Predictions of a model fitted to DFT for known or invented materials (not calculations).

Sr$_{39}$LaCu$_{15}$HgO$_{64}$ [C2] (300 K) was studied in ML-r2SCAN+U, where its lattice thermal conductivity κ$_{pure}$ of isotopically pure material equals 2.49 W/(m·K).